Properties predicted by machine learning for materials that may not exist (not calculations).

With ML-DFT-r2SCAN, we obtain for Cu2Sn (Pnma, #62) a Drude plasma energy ħΩ_p of 6.63 eV.